W₃Y₂N₅ (P-6m2, No. 187)
functional: ML-r2SCAN meta-GGA
heat of formation: -0.97 eV atom⁻¹

MoCu₂Ga₄Cr₂Ba₃ (P6₃/mmc, No. 194)
functional: ML-r2SCAN meta-GGA
estimated bandgap: 0.00 eV

C₁₄H₁₁N₂O₁₁Lu (P-1, No. 2)
functional: ML-r²SCAN+rVV10
modulus of rigidity (G): 11.8 GPa

PtMg₂Sr (Cmcm, No. 63), Mg–Sr antisite pair, charge: 0
functional: ML-r2SCAN meta-GGA
energy cost of swapping two nearby atoms: 1.45 eV